Machine-learning estimates, not calculations

When LaPd<sub>3</sub>(111) [Pm-3m]/Co(10-11) [P6<sub>3</sub>/mmc] is calculated with ML-estimated r2SCAN+rVV10, the separation work is 2.8 J/m2.

When I41md NbAs(001) on Fm-3m NaF(100) is calculated with ML-estimated r2SCAN+rVV10 (remark: this method failed a lab check: work of separation), the separation work is 0.4 J/m2.

When ZrRu(100) [Pm-3m]/BaPd(010) [Cmcm] is calculated with ML-estimated r2SCAN+rVV10, the separation work is 2.24 J/m2.

When P6/mmm YSi2(11-20) on Pnma HfSi(210) is calculated with ML-estimated r2SCAN+rVV10, the separation work is 1.78 J/m2.

We ran ML-estimated r2SCAN+rVV10 on TiP<sub>2</sub>S<sub>6</sub>(100) [Fdd2]/BaO(100) [Fm-3m] and found that its separation work is 0.32 J/m2.

We ran ML-estimated r2SCAN+rVV10 on Pd<sub>4</sub>Se(001) [P-42<sub>1</sub>c]/W(111) [Im-3m] and found that its separation work is 5.09 J/m2.

When YPt<sub>3</sub>(110) [Pm-3m]/MoB<sub>2</sub>(10-14) [R-3m] is calculated with ML-estimated r2SCAN+rVV10, the separation work is 4.2 J/m2.

When BaMg<sub>2</sub>P<sub>2</sub>(10-11) [P-3m1]/Sc<sub>4</sub>C<sub>3</sub>(110) [I-43d] is calculated with ML-estimated r2SCAN+rVV10, the separation work is 1.44 J/m2.

When TiB(001) [Pnma]/Li<sub>2</sub>PdO<sub>2</sub>(001) [Immm] is calculated with ML-estimated r2SCAN+rVV10 (remark: this method failed a lab check: work of separation), the separation work is 2.81 J/m2.

When ScPt(111) [Pm-3m]/CuAl(001) [C2/m] is calculated with ML-estimated r2SCAN+rVV10, the separation work is 3.07 J/m2.

We ran ML-estimated r2SCAN+rVV10 on P-6m2 MoC(10-10) on F-43m GaN(100) (remark: this method failed a lab check: work of separation) and found that its separation work is 4.26 J/m2.

When P63/mmc NbSe2(0001) on Pm-3m MgPd(111) is calculated with ML-estimated r2SCAN+rVV10, the separation work is 1.5 J/m2.